According to ML-r2SCAN meta-GGA, Pd3AuSb8 (space group R-3, #148) has an intraband plasma frequency of 3.51 eV.
According to ML-r2SCAN meta-GGA, the (001) surface of Hf2NbO2Mo (space group Amm2) has an E_surf of 1.60 J/m2.